Estimated by a model fitted to DFT

According to surrogate r²SCAN+rVV10, Cmcm V2B3(010) on Pnma SrZrO3(010) (remark: this method failed a lab check: work of separation) has a work of separation of 3.59 J/m².
At the surrogate r²SCAN+rVV10 level, tetragonal TaMoN(001) with a tetragonal Ta2Se(001) overlayer shows a work of separation of 0.93 J/m².
At the surrogate r²SCAN+rVV10 level, C40 NbGe2(10-10) with a tetragonal W5Si3(110) overlayer shows a work of separation of 3.51 J/m².
According to surrogate r²SCAN+rVV10, Pnma Sr3SiO(100) on P21/m TiS3(001) has a work of separation of 1.37 J/m².
At the surrogate r²SCAN+rVV10 level, F-43m NiMnSb(100) on P-31m Ta2N(11-2-1) shows a work of separation of 3.48 J/m².
At the surrogate r²SCAN+rVV10 level, tetragonal TiAl3(101) with a hexagonal TaB2(10-11) overlayer shows a work of separation of 2.94 J/m².
At the surrogate r²SCAN+rVV10 level, trigonal TiSe2(0001) with a hexagonal Ti(10-11) overlayer shows a work of separation of 2.71 J/m².
At the surrogate r²SCAN+rVV10 level, Pnma PdSi(101) on Ibam Ti6Ge5(010) shows a work of separation of 2.8 J/m².
According to surrogate r²SCAN+rVV10, I4/mmm TaNi2(001) on Pm-3m ErMg(111) has a work of separation of 3.57 J/m².
According to surrogate r²SCAN+rVV10, hexagonal SrP(10-10) with a tetragonal NaMgAs(101) overlayer has a work of separation of 0.89 J/m².
At the surrogate r²SCAN+rVV10 level, C-terminated Ti3AlC(001) (antiperovskite type) with an Os(0001) overlayer (remark: this method has passed no lab check, and failed one on pairs that react) shows a work of separation of 4.67 J/m².
At the surrogate r²SCAN+rVV10 level, hcp Os(0001) with a hexagonal Ti5Si3(0001) overlayer shows a work of separation of 5.24 J/m².
At the surrogate r²SCAN+rVV10 level, rhombohedral Al2O3(01-12) with a cubic YMg(110) overlayer (remark: this method failed a lab check: work of separation) shows a work of separation of 1.51 J/m².
According to surrogate r²SCAN+rVV10, tetragonal NiF2(100) with an orthorhombic PbBr2(101) overlayer has a work of separation of 0.42 J/m².
According to surrogate r²SCAN+rVV10, orthorhombic CaZrO3(010) with a trigonal Sc2C(0001) overlayer (remark: this method failed a lab check: work of separation) has a work of separation of 1.75 J/m².
At the surrogate r²SCAN+rVV10 level, tetragonal Ta2B(101) with a tetragonal NbAs(001) overlayer shows a work of separation of 4.47 J/m².